ML-r2SCAN+rVV10 gives GaNiGeP3 in P1, No. 1 a cohesive energy of 4.07 eV/atom.
ML-DFT (r2SCAN) predicts that Ga2Ir4Y3 in C2/m, No. 12 has a cohesive energy of 6.00 eV/atom.
ML-DFT (r2SCAN) predicts that Sc2Y6S in P21/c, No. 14 has a cohesive energy of 4.36 eV/atom.
ML-DFT (r2SCAN) gives Er3Ir3Bi4 in I-43d a cohesive energy of 4.90 eV/atom.
ML-r2SCAN+rVV10 predicts that InSiO5 in P21, No. 4 has a cohesive energy of 4.98 eV/atom.
ML-DFT (r2SCAN) gives Ni7Li in Fm-3m, No. 225 a cohesive energy of 4.28 eV/atom.
ML-DFT (r2SCAN) predicts that Mg5CuY in P4/mmm, No. 123 has a cohesive energy of 2.45 eV/atom.
ML-DFT (r2SCAN) predicts that Sn2PbSb in R3m, No. 160 has a cohesive energy of 2.99 eV/atom.
ML-DFT (r2SCAN) predicts that BeNi6P in Amm2, No. 38 has a cohesive energy of 4.67 eV/atom.
ML-DFT (r2SCAN) predicts that BiNaHf6 in Amm2, No. 38 has a cohesive energy of 5.13 eV/atom.
ML-DFT (r2SCAN) predicts that Zn3AgLa in Cmcm, No. 63 has a cohesive energy of 2.51 eV/atom.
ML-DFT (r2SCAN) gives CaMgSi in P4/nmm a cohesive energy of 3.29 eV/atom.